Estimated by a model fitted to DFT

Mo, Sr_Mo–V_Mo pair, bcc by surrogate r2SCAN => diffusion barrier 1.82 eV
orthorhombic Si2N2O, Sn in interstitial configuration carrying total charge +4 by ML-estimated r2SCAN => migration barrier 1.52 eV
ZnTe (F-43m), C in interstitial configuration [-2], zinc-blende by estimated r2SCAN => energy barrier for diffusion (excluding formation) 0.85 eV
litharge-type SnO, Sc on interstitial sites in the +1 charge state by ML-HSE06 => migration barrier 0.89 eV